Estimates only: a machine-learned model predicted what each named method would give, and no value below is a calculation or measurement. Some random noise has been added.

For the association energy (energy released on pairing, with all species neutral) of interstitial Ta paired with an extra Zn atom between lattice sites at nearest-neighbour distance in Si, estimated HSE06 yields 0.8 eV.
Here the binding energy (energy released when two neutral defects form a neutral pair) for one C atom in place of a host O atom immediately neighbouring the Co_Sr substitutional defect in SrTiO3 is given by estimated HSE06 as 3.4 eV.
The entry for the complex formed when Hf at an interstitial site joins a monovacancy with four As substituted in its first shell in silicon records the estimated HSE06 attachment energy (one extra neutral interstitial joining a neutral cluster, positive if bound) as 1.91 eV.
For the Ru_i defect at the plane of contact between Sc and Ge(110) (remark: an idealized interface), we find the estimated r2SCAN segregation energy (best interface site versus semiconductor bulk, negative values favour pile-up) to be -2.83 eV.
With exchange and correlation described by estimated r2SCAN+rVV10, the relaxed work of separation (impurity left on the energetically preferred surface) for Co(0001) on corundum-type In2O3(01-12) with 4.7e14 atoms/cm² of O between them (remark: this method failed a lab check: a work of adhesion's change between two substrates) is about 1.1 J/m2.
Based on estimated HSE06, the pairing energy (isolated neutral defects minus neutral pair, positive if bound) for Nb substituting for W and one Na atom in an interstitial position side by side in WS2 (P63/mmc) is estimated at 1.4 eV.
Here the relaxed interfacial work of separation for ilmenite-type ZnTiO3(0001) covered first with 4.5 atoms of F per square nanometre and then with Cu(111) (remark: not checked against measurements) is given by estimated r2SCAN as about 0.4 J/m2.
Within estimated r2SCAN, the work of separation for Au(001) deposited over F at a dose of 1.4e15 cm^-2 on CoSi(110) (FeSi structure) (remark: not checked against measurements) comes to 0.0 J/m2.
For the Co(0001)/Al-ended γ-LiAlO2-type LiAlO2(101) interface after the addition of Ti at an areal density of 4.8 nm^-2 (remark: not checked against measurements), the separation energy per unit area (after relaxation, impurity kept on the side that minimizes the energy) at the estimated r2SCAN level of theory is 2.11 J/m².
For reference, the estimated r2SCAN work of separation after relaxation for a layer of Cr(110) on a substrate of rutile-type GeO2(110) with Si at 0.17 monolayer coverage sandwiched between them (remark: not checked against measurements) is 1.14 J/m².
The estimated r2SCAN+rVV10 result for the relaxed work of separation (impurity left on the energetically preferred surface) of a layer of Ag(111) on a substrate of orthorhombic perovskite-type LaInO3(010) with a sheet density of 4.9e14 C atoms per cm² sandwiched between them (remark: this method failed a lab check: a work of adhesion's change between two substrates) is 0.5 J/m².
For reference, the estimated HSE06 total complex binding energy (summed formation energies of the neutral constituents minus that of the neutral cluster) for a vacancy whose nearest neighbours include one Ga and three Al in Ge (Fd-3m) is about 1.9 eV.
The estimated r2SCAN result for the relaxed separation work of Rh(111) bonded to monazite-type LaPO4(010) with a sheet density of 1.2e15 C atoms per cm² in between (remark: not checked against measurements) is about 0.05 J/m2.
Our estimated HSE06 estimate of the binding energy for fluorite CaF2 with substitutional Sn on the Ca site sitting right next to W substituting for Ca (remark: all defects neutral) is 1.03 eV.
Going by estimated r2SCAN, the bulk-to-interface transfer energy (dopant energy at the best interface site minus that in the semiconductor) for Hf5Ge3 on Si(001) with the Ti_i defect at the interface (remark: an idealized interface) should be -2.1 eV.
Question: For Ag(001) on Ti-ended Ti2SC(0001) (211 MAX structure) with 1/3 ML of S where the two meet (remark: not checked against measurements), what is the film-substrate work of separation (including relaxation, with the impurity remaining on the surface where it is more stable) in estimated r2SCAN? Answer: 1.1 J/m².
